crystal; symmetry; theory; remark; estimated band gap [eV]
Sr4P2O; I4/mmm; ML-G0W0 with spin-orbit coupling; -; 2.29
Lu2Zn3Ag3I15; Pmmm; ML-GW (G0W0 from r2SCAN); -; 3.97
WMo(BO3)2; R-3; ML-HSE; -; 3.00
ScSb3O6(PO4)2; P21; ML-HSE; -; 4.17
Mg4CdSe5; R3m; ML-HSE; -; 2.66
Pb5Hf4TiO15; C2/m; ML-HSE; -; 3.75
Tl2TiF6; P-3m1; ML-HSE; -; 5.22
Cu3TeSeO; I-42d; ML-DD-RSH-CAM with spin-orbit coupling; -; 0.47
CdAl2Se3; P3m1; ML-HSE06+D3; -; 1.69
TlFe4Re12NbO32; R-3; ML-HSE; -; 1.27
Sr16Cu7CoO28; P1; ML-HSE; -; 1.67
HfZrFeBiO8; Pc; ML-HSE; -; 2.46
GeSb4I7F4; P-1; ML-HSE; -; 1.47
La3N2Se; Cmcm; ML-HSE; -; 0.00
Li6MgF8; P-1; ML-HSE; -; 10.32
C6H2Ge3Cl3; Cm; ML-HSE; -; 2.50
YInSe3; Pnma; ML-HSE; -; 1.63
TiTaFeCoAs2; Pmn2_1; ML-HSE06+D3; -; 1.63
Li3PrSb2; P-3m1; ML-HSE; 4f levels left out; 0.04
RuNb38O39; Pmmm; ML-HSE; -; 0.00
Li3LaOs2Ge2O12; P2_1; ML-HSE; -; 2.28
In3BiSc3Se8; R-3m; ML-HSE; -; 0.00
Sr3SbAs2; P-62m; ML-HSE; -; 0.39
WSeS; P-6; ML-HSE; -; 1.48